Estimates, from a fitted model

For each compound: ML-estimated longitudinal sound speed [km·s⁻¹]; ML-estimated melting point [kelvin]; ML-estimated room-temperature thermal conductivity [W m⁻¹ K⁻¹]; ML-estimated CTE [10⁻⁶/K]
MgSbIr 4.24, 1621, 19.3, 10
As8 Se24 Sn5 Tl4 2.67, 727, 0.69, 16
Ba0.42Ni4Sb10.93Sn1.07 (Im-3) 4.24, 1044, 12.8, 13
C2 Ge1 Se3 2.62, 554, 3.15, 20
Os1 Si1 Ti1 6.0, 2308, 7.1, 7.5
Mo₀.₉₂V₀.₀₈ 6.3, 2605, 112, 5.8
As2 Sr2 Zn1 4.22, 1540, 1.52, 15
CdTiNi2Sb2 4.55, 1230, 3.02, 12
Bi1 Cs1 Zn1 2.53, 890, 1.43, 24
Ba1 Cr1 In1 N2 4.85, 1526, 3.03, 12
Na₁.₄Ca₀.₀₉Al₀.₆Si₂.₉₁O₈ (P-1, #2) 6.4, 1350, 2.24, 11
CaMg₀.₇₁Cd₀.₂₉Ge 5.2, 1393, 1.72, 16
Eu2 Mg1 Sb2 3.51, 1503, 1.23, 15
Bi2 Ca3 3.45, 1566, 1.27, 19
Bi1 Fe1 O1 Te1 3.38, 1074, 1.67, 16
Ba₀.₄₂Ni₄Sb₉.₄₅Si₂.₅₅ 4.47, 1110, 13.3, 13
Hf1 Ni1 Sb1 4.43, 1785, 11.0, 11
Ga0.02Cu2Ge0.98Se3 3.69, 976, 1.65, 9
Ru₀.₉₂Ni₄Sb₈.₀₆Sn₃.₉₄ 4.30, 1053, 12.4, 13
HoMo₈.₃₉Ga₃.₆₁ 5.6, 2001, 16.6, 7.7
Ag1 Cd1 Er1 Se3 3.46, 1291, 0.80, 10
Mg1 Ru2 Sb2 Ti1 5.2, 1532, 3.30, 10
Ta₀.₉₆O₀.₀₄ 4.22, 2780, 24.9, 7.0
Ca2 P2 Zn1 (P6₃/mmc, #194) 5.9, 1600, 3.13, 13
Hf0.98Zr0.02CoSb (F-43m) 4.79, 1988, 11.6, 8